Estimates, from a fitted model

# ML-estimated band gap [eV]; ML-estimated heat conductivity [W m⁻¹ K⁻¹]; ML-estimated melting temperature [K]
Rb4IrS4 is 1.4, 0.94, 980
SmNaCs₂I₆ is 3.5, 0.416, 930
As₀.₈Si₀.₂Ru₀.₁₅ is 0.71, 5.5, 1300
MnPO₄F (Pnma, orthorhombic) is 2.1, 3.77, 1100
Zn₂La₂S₂O₃ is 3.3, 2.51, 1700
AsPNi is 0.52, 8.5, 1200
MnCu₁.₉₆Cl₀.₀₄O₄ is 1.3, 3.19, 1300
SnTl₂BaS₄ is 2.2, 0.62, 1100
LaHO₂ is 5.3, 4.01, 1500
Cr0.6Mg0.018Mn0.582Fe0.6Cu0.6Ni0.6O4 is 1.2, 3.70, 1500
Mg2Sn0.15Si0.85S4 is 3.6, 1.79, 1500
Hg₀.₄Cd₀.₆Cl₂ is 4.8, 0.81, 670
AlN0.4As0.6 (P63mc) is 1.6, 9.1, 1800
Rh₃Bi₆Ag₁₂Se₁₀F₁₉ is 1.3, 0.473, 920
CuIn₀.₄₁Ga₀.₅₉Se₂ (I4̄2d, tetragonal) is 1.3, 3.72, 1200
KY₂Cu₀.₈Zn₀.₂S₄ is 2.2, 1.50, 1500